Surrogate-model predictions

A15 Cr3Si(110) on WC-type ZrTe(10-11)
functional: ML-estimated r2SCAN+rVV10
separation work: 3.5 J m-2

monoclinic Nb2Se(001) on FeSi-type PdGa(100)
functional: ML-estimated r2SCAN+rVV10
separation work: 1.42 J m-2

rhombohedral LaAlO3(10-14) on cubic ZnTe(110)
functional: ML-estimated r2SCAN+rVV10
separation work: 0.77 J m-2

Cu3Au-type HfIr3(100) on A15 Cr3Si(100)
functional: ML-estimated r2SCAN+rVV10
separation work: 5.45 J m-2

SnO2(110)/TiN(001) interface
functional: ML-estimated r2SCAN+rVV10
remark: this method failed a lab check: a work of adhesion's change between two substrates
ideal work of separation (W_sep): 2.06 J m-2

Pm-3m CoGa(110) on Fm-3m LiBr(100)
functional: ML-estimated r2SCAN+rVV10
remark: this method failed a lab check: work of separation
separation work: 0.31 J m-2

tetragonal Hf5Te4(100) on cubic NaBr(110)
functional: ML-estimated r2SCAN+rVV10
remark: this method failed a lab check: work of separation
separation work: 0.31 J m-2

face-centered cubic Pd(111) on trigonal BaMg2Bi2(0001)
functional: ML-estimated r2SCAN+rVV10
remark: this method failed a lab check: work of separation
separation work: 2.32 J m-2

hexagonal Ta2AlC(0001) on rhombohedral CuInO2(11-20)
functional: ML-estimated r2SCAN+rVV10
remark: this method failed a lab check: work of separation
separation work: 3.51 J m-2

hexagonal LaCu2(10-11) on cubic BaSnO3(100)
functional: ML-estimated r2SCAN+rVV10
remark: this method failed a lab check: work of separation
separation work: 2.87 J m-2

hexagonal Ho(0001) on cubic HfRu(110)
functional: ML-estimated r2SCAN+rVV10
separation work: 3.36 J m-2

I4/mcm Ir3Si(001) on Fm-3m SrO(100)
functional: ML-estimated r2SCAN+rVV10
remark: this method failed a lab check: work of separation
separation work: 1.25 J m-2

cubic Mo3Ge(111) on trigonal NiTe2(0001)
functional: ML-estimated r2SCAN+rVV10
separation work: 2.77 J m-2

Pm-3m BaNbO3(100) on P21/m HfTe3(001)
functional: ML-estimated r2SCAN+rVV10
separation work: 1.3 J m-2

cubic CaO(100) on rhombohedral InSe(0001)
functional: ML-estimated r2SCAN+rVV10
separation work: 0.37 J m-2

P4/nmm AgLaOS(001) on I41/a BaWO4(001)
functional: ML-estimated r2SCAN+rVV10
separation work: 0.67 J m-2

cubic Co2MnSi(110) on rhombohedral CaPtF6(01-12)
functional: ML-estimated r2SCAN+rVV10
remark: this method failed a lab check: work of separation
separation work: 1.57 J m-2

tetragonal WB(112) on face-centered cubic Ag(110)
functional: ML-estimated r2SCAN+rVV10
separation work: 2.3 J m-2

P-3m1 Co2AlSi2(01-11) on R-3m YOF(0001)
functional: ML-estimated r2SCAN+rVV10
remark: this method failed a lab check: work of separation
separation work: 0.54 J m-2

pyrite CuS2(100) on cubic Fe3O4(100)
functional: ML-estimated r2SCAN+rVV10
separation work: 1.69 J m-2

delafossite PtCoO2(01-12) on monoclinic MoO2(010)
functional: ML-estimated r2SCAN+rVV10
separation work: 0.99 J m-2

monoclinic TaSb2(001) on orthorhombic FeAl6(100)
functional: ML-estimated r2SCAN+rVV10
separation work: 2.56 J m-2

α-Ga(100) on tetragonal CuAl2(101)
functional: ML-estimated r2SCAN+rVV10
separation work: 1.76 J m-2

cubic VN(100) on tetragonal Zr3Te(110)
functional: ML-estimated r2SCAN+rVV10
separation work: 3.21 J m-2